These calculated values have been blurred a little, so none is exact

At the approximate HSE06 level, the Ta_Hf substitutional defect immediately neighbouring the Y_Hf substitutional defect in monoclinic HfO2 shows a binding energy of the complex formed via Ta_Hf(+1) + Y_Hf(0) → Ta_Hf–Y_Hf(+1) of 0.12 eV.